Surrogate-model predictions

{"formula": "SiC", "sg": "F-43m", "case": "-2 state of S on the C site paired with a C vacancy, 3C", "xc": "surrogate r2SCAN", "rate-limiting migration barrier [eV]": 4.33}
{"formula": "Al2O3", "sg": "C2/m", "case": "migration of interstitial W, θ-phase, charge +3", "xc": "ML-HSE06", "diffusion barrier [eV]": 1.68}
{"formula": "monoclinic HfO2", "sg": "P21/c", "case": "one Cd atom in place of a host Hf atom next to substitutional Ta on the Hf site", "xc": "ML-estimated HSE06", "energy lowering upon pairing, Cd_Hf(-2) + Ta_Hf(+1) → Cd_Hf–Ta_Hf(-1) [eV]": 0.64}
{"formula": "wurtzite GaN", "case": "Se_N substitutional defect in the first coordination shell of the F_i defect", "xc": "surrogate HSE06", "binding energy (positive if they attract) (Fermi level at the valence band's top) [eV]": -0.33}
{"formula": "monoclinic ZrO2", "sg": "P21/c", "case": "In_Zr-Si_Zr pair", "xc": "surrogate HSE06", "fixed-charge binding energy for In_Zr(-1) + Si_Zr(+1) → In_Zr–Si_Zr(0) [eV]": 0.6}